Surrogate-model predictions for possibly hypothetical materials (not first-principles results).

## Cu2BaSiO5 (C2/m)
ML-r2SCANh results
energy of formation: -2.15 eV per atom

## SiC(100) (F-43m) on a LaCoO3(110) (Pnma) substrate
ML-r2SCAN+rVV10 with HSE06 band edges results
valence offset (film less substrate): 0.76 eV

## In0.8125Al0.1875As0.3125P0.6875/In0.125Ga0.875As0.6875Sb0.3125 heterostructure, strained to InP (001)
ML-HSE06 + SOC results
remark: this method failed a lab check
electron barrier from the first layer into the second: -0.15 eV

## TaCa4Sb3O14 (P-3), (0001)-oriented surface, from the bulk band edges
ML-HSE results
ionization potential: 6.73 eV

## FeYbB4 (Pbam), (130)-oriented surface
ML-r²SCAN results
surface energy: 2.42 J/m²

## PdBiS bilayer
ML-r2SCAN+rVV10 results
remark: this method failed a lab check
work of separation: 0.512 J/m²

## TiZnN (Pmmn)
ML-r²SCAN results
predicted band gap: 0.00 eV

## InIrGe (P4/nmm), (100)-oriented surface
ML-r²SCAN results
surface energy: 1.08 J/m²

## CuMg2O4 (I4/mmm)
ML-r²SCAN results
bulk modulus: 152 GPa

## Re(10-10) (P63/mmc)/SrO(100) (Fm-3m)
ML-r2SCAN+rVV10 with HSE06 band edges results
remark: this method failed a lab check
electron barrier: 1.21 eV

## VS2/1L-BiOI junction
ML-r2SCAN+rVV10 with HSE06 band edges results
remark: this method failed a lab check
electron barrier: 0.79 eV

## amorphous Ge11Si6Ga14Te69
ML-r2SCAN+D3 results
remark: a learned potential made the glass
formation energy: -0.06 eV/atom

## Pt3PbO7 (R-3)
ML-r²SCAN results
static permittivity: 11.7

## Pd7NiCo7Fe (Fm-3m), (111)-oriented surface
ML-r²SCAN results
adsorption energy of H2O by r2SCAN: -0.49 eV

## TiRh2Al (P4/mmm), neutral Rh vacancy, Rh-rich
ML-r²SCAN results
defect formation energy: 2.18 eV

## amorphous Al2O3 with a largely disordered LaMo metal gate
ML-r²SCAN results
remark: a learned potential made the glass; this method failed a lab check
effective work function: 3.21 eV

## GaMg2PN4 (Pmn21), Ga and Mg on each other's sites, charge: 0
ML-r²SCAN results
energy to exchange two nearby atoms: 0.09 eV

## NdHF10Al2 (P21/m), migration of the H interstitial, ion charge: 1, path: the easiest
ML-HSE06 on a learned potential's paths results
migration barrier: 0.32 eV

## sodium hexafluoroyttrate (R-3)
ML-r²SCAN results
mean electron mass: 0.59 electron masses

## HfPd3 on diamond(111)
ML-r²SCAN results
interface energy: 4.05 J/m²

## K2Al3(SO4)3(OH)2·2H2O (Cmc21)
ML-r2SCAN+U results
hole mass: 13.6 m_e

## PtRh4Re3 (Pmm2)
ML-r²SCAN results
bulk modulus: 329 GPa

## CoSi2(111)/1L-WS2 junction
ML-r2SCAN+rVV10 with HSE06 band edges results
remark: this method failed a lab check
electron barrier: 1.32 eV

## NiSi2(111) (Fm-3m)/CdS(100) (F-43m)
ML-r2SCAN+rVV10 with HSE06 band edges results
remark: this method failed a lab check
electron barrier: 0.44 eV

## Sr7Mo10 (P-31m)
ML-r²SCAN results
plasma frequency: 2.21 eV

## monolayer GaTe on AuAl2(111)
ML-r2SCAN+rVV10 with HSE06 band edges results
remark: this method failed a lab check
electron barrier: 0.56 eV

## digallium pentatelluride (I4/m), temperature: 300
ML-r2SCAN+rVV10 results
mean lattice thermal conductivity with one isotope of each element at 300 K by the Boltzmann equation in r2SCAN: 3.3 W/(m K)

## TaCuO3 (Pnma)
ML-r2SCAN+rVV10 results
shear modulus: 72 GPa

## OsAs2(101) (Pnnm) on top of CdS(110) (F-43m)
ML-r2SCAN+rVV10 results
remark: this method failed a lab check
work of separation: 1.08 J/m²

## NbC(100)/1L-α-In2Se3 (octahedral In down) junction
ML-r2SCAN+rVV10 results
unrelaxed work of separation: 0.87 J/m²

## WTiHf (C2/m)
ML-r²SCAN results
shear modulus: 58 GPa

## Al2Ga4Te6S3 (C2/c)
ML-r2SCAN+rVV10 results
predicted band gap: 1.49 eV